MgAl2Se4(0001)/hexagonal GaN(10-10) | ML-r²SCAN+rVV10 with HSE06 band edges | valence-band offset (MgAl2Se4 minus GaN): 0.71 eV
CuBSe2(101)/Ca4P2O(001) | ML-r²SCAN+rVV10 with HSE06 band edges | valence-band offset (CuBSe2 minus Ca4P2O): 0.13 eV
P-3m1 CaCd2P2(10-11) on F-43m ZnSe(110) | ML-r²SCAN+rVV10 with HSE06 band edges | valence-band offset (CaCd2P2 minus ZnSe): 0.89 eV
RbO(011)/ZnSe(111)A | ML-r²SCAN+rVV10 with HSE06 band edges | valence-band offset (RbO minus ZnSe): 1.51 eV
K3P(10-10)/BaO2(110) | ML-r²SCAN+rVV10 with HSE06 band edges | valence-band offset (K3P minus BaO2): 2.40 eV
Fm-3m NaBr(100) on P42/mnm SnO2(101), fit 2 | ML-r²SCAN+rVV10 with HSE06 band edges | valence-band offset (NaBr minus SnO2): 0.53 eV
FeSi(100)/BaAgP(11-20), lattice match 2 | ML-r²SCAN+rVV10 with HSE06 band edges | valence-band offset (FeSi minus BaAgP): -0.46 eV
P21/c LaTaO4(100) on Pnma GdScO3(001), fit 2 | ML-r²SCAN+rVV10 with HSE06 band edges (remark: 4f levels left out) | valence-band offset (LaTaO4 minus GdScO3): -0.96 eV
CuGaS2(110)/SrMoO4(101) | ML-r²SCAN+rVV10 with HSE06 band edges | valence-band offset (CuGaS2 minus SrMoO4): 2.72 eV
Li2PdO2(001)/Cu2CdSiTe4(103) | ML-r²SCAN+rVV10 with HSE06 band edges | valence-band offset (Li2PdO2 minus Cu2CdSiTe4): -1.04 eV
R-3m KLaTe2(11-20) on Cc Cu2SiSe3(010) | ML-r²SCAN+rVV10 with HSE06 band edges | valence-band offset (KLaTe2 minus Cu2SiSe3): -0.27 eV
InSb(100)/InP(100) | ML-r²SCAN+rVV10 with HSE06 band edges | valence-band offset (InSb minus InP): 0.82 eV
KCl(100)/CuBS2(101) | ML-r²SCAN+rVV10 with HSE06 band edges | valence-band offset (KCl minus CuBS2): -2.80 eV
BP(110)/SnO2(100) | ML-r²SCAN+rVV10 with HSE06 band edges | valence-band offset (BP minus SnO2): 2.74 eV
cubic HfO2(110)/AcCl3(10-10) | ML-r²SCAN+rVV10 with HSE06 band edges | valence-band offset (HfO2 minus AcCl3): 1.25 eV
DyCl3(010)/La2Zr2O7(110) | ML-r²SCAN+rVV10 with HSE06 band edges (remark: 4f levels left out) | valence-band offset (DyCl3 minus La2Zr2O7): -1.71 eV